Neural-network predictions for possibly hypothetical materials (not simulated directly):

When ordered RhSn₀.₇₅Ge₀.₂₅ (space group #186) is calculated with ML-r2SCAN (remark: without LO-TO splitting), the ω_max(Γ) is 249 1/cm.
We ran ML-r2SCAN on orthorhombic lanthanum rhodate (remark: without LO-TO splitting) and found that its ω_max(Γ) is 601 1/cm.
We ran ML-PBEsol+U on MgZn4Se5 (space group Cmc21) (remark: without LO-TO splitting) and found that its ω_max(Γ) is 301 1/cm.
When AgYTiO₄ (space group #129) is calculated with ML-r2SCAN (remark: without LO-TO splitting), the ω_max(Γ) is 834 1/cm.
When CaSn2CoF8 (space group I-4) is calculated with ML-r2SCAN+U (remark: without LO-TO splitting), the ω_max(Γ) is 452 1/cm.
When EuHg₂Sb₂ (space group #164) is calculated with ML-r2SCAN+rVV10 (remark: without LO-TO splitting), the ω_max(Γ) is 134 1/cm.
When Ag₂Ti₆O₁₃ (space group #82) is calculated with ML-r2SCANh (remark: without LO-TO splitting), the ω_max(Γ) is 842 1/cm.
We ran ML-r2SCAN+U on LaMoO₄ (space group #15) (remark: without LO-TO splitting) and found that its ω_max(Γ) is 795 1/cm.